Estimated by a model fitted to DFT

Calculations on interstitial germanium (Ge$_{i}$) diffusion in zinc-blende boron nitride (F-43m) (doubly positive) with ML-r2SCAN yield a migration barrier of 2.8 eV.

With ML-predicted HSE06, we obtain for the carbon-vacancy pair (C$_{O}$–V$_{Cu}$) in cuprite (cuprous oxide) (remark: shallow levels aren't counted) a (0/1−) defect level above the top of the valence band of 1.02 eV.

Calculations on the boron-titanium pair (B$_{W}$–Ti$_{W}$) in 2H-tungsten diselenide (P6$_{3}$/mmc) with ML-HSE06 yield an association energy for B$_{W}^{0}$ + Ti$_{W}^{0}$ -> (B$_{W}$-Ti$_{W}$)$^{0}$ (> 0 is attractive) of 0.45 eV.

With estimated HSE06, we obtain for the yttrium-zinc pair (Y$_{Ga}$–Zn$_{Ga}$) in β-gallium oxide (C2/m) an association energy for Fermi energy at the conduction band edge (> 0 is attractive) of 0.07 eV.

Calculations on Co migration by the interstitial mechanism in SiC (F-43m) (3C, charge +1) with ML-predicted HSE06 yield a migration barrier of 2.51 eV.

With ML-HSE06, we obtain for the vacancy-nitrogen pair (V$_{Al}$–N$_{i}$) in aluminum nitride an association energy for V$_{Al}^{1-}$ + N$_{i}^{1+}$ -> (V$_{Al}$-N$_{i}$)$^{0}$ (> 0 is attractive) of 4.18 eV.

Calculations on the niobium-fluorine pair (Nb$_{Al}$–F$_{i}$) in theta-alumina with estimated HSE06 yield an association energy for Nb$_{Al}^{0}$ + F$_{i}^{1-}$ -> (Nb$_{Al}$-F$_{i}$)$^{1-}$ (> 0 is attractive) of 0.6 eV.

With estimated HSE06, we obtain for the lutetium-vacancy pair (Lu$_{In}$–V$_{In}$) in bixbyite indium oxide an association energy for Lu$_{In}^{0}$ + V$_{In}^{3-}$ -> (Lu$_{In}$-V$_{In}$)$^{3-}$ (> 0 is attractive) of 0.15 eV.